Approximate values: calculated results with some random noise added.

Approximate r2SCAN predicts the energy barrier for migration along [0 0 1] for Ga migration by the interstitial mechanism in GeO2 (P42/mnm, rutile, charge +3) to be about 0.63 eV.
Approximate r²SCAN+rVV10 with HSE06 band edges | CaMg2Bi2 (0001)/InAs (110) | VBM of CaMg2Bi2 relative to InAs | about 0.51 eV
We consider Pb3Ba on amorphous ZrO2 (remark: a learned potential made the glass), for which the approximate r2SCAN unrelaxed W_sep is about 1.20 J m⁻².
With the approximate r²SCAN+rVV10 with HSE06 band edges functional, the CBM of CsGeI3 relative to CdSnAs2 for CsGeI3 (11-20)/CdSnAs2 (110) works out to 0.48 eV.
In the case of Hf incorporated on the Ge sublattice next to Hf incorporated on the Ge sublattice (Hf_Ge–Hf_Ge) in hexagonal germanium(IV) oxide, the binding energy of the complex (positive = bound) for (Hf_Ge-Hf_Ge)^{×} formed from Hf_Ge^{×} + Hf_Ge^{×} from approximate HSE06 is about -0.03 eV.
In the approximate HSE06 description of diffusion of interstitial Pd in carborundum (F-43m, no. 216, 3C, +1 charge state, unpaired electrons: 1), the barrier to long-range migration in three dimensions is about 1.2 eV.
We report the approximate HSE06 (VASP, unrelaxed) n-SBH change for Al in a void on the film side of the a-Mo0.33Si0.67/Si interface (sample 3, site 2, coordinated by 1 Mo and 5 Si) as -0.4 eV.
What does approximate HSE06 give for the binding energy of the complex (positive = bound) for neutral pair from neutral constituents of Al on La's site next to a vacancy of O in hexagonal La2O3 (P-3m1)? 0.3 eV.
The approximate HSE06 result for the migration energy for two-dimensional diffusion in the (0 0 1) plane of diffusion of interstitial K in beryllium monoxide (P63mc, no. 186, wurtzite, +1 charge state) is about 1.1 eV.
The table lists the approximate dielectric-dependent hybrid+SOC CBM of Sr0.5Pb0.5SnO3 relative to KTa0.75Nb0.25O3 for KTa0.75Nb0.25O3/Sr0.5Pb0.5SnO3 on Sr0.5Pb0.5SnO3(001) (remark: this method failed a lab check: barrier for electrons) as about 0.36 eV.
For reference, the approximate r²SCAN+rVV10 with HSE06 band edges VBM of PtSSe relative to SnS2 for SnS2 on PtSSe (remark: this method failed a lab check: barrier for holes) is about 1.6 eV.
As for the F interstitial next to the H interstitial (F_i–H_i) in quartz (silicon(IV) oxide) (P3221, no. 154), the metastable E_c − ε(0/-) with approximate HSE06 comes out at -0.09 eV.
If you need the ΔE_seg (deepest site) for O in the W matrix (T = 700 K), approximate r2SCAN gives about -3.74 eV.
